Surrogate-model predictions

surrogate DFT (r2SCAN) predicts that P migration by the vacancy mechanism in Ir (space group Fm-3m) (fcc, on Ir's site, paired with a vacancy of Ir) has a migration barrier of 1.79 eV.
estimated DFT (r2SCAN) predicts that antimony diffusing interstitially in β-Si3N4 (q = +3) has a migration barrier of 0.36 eV.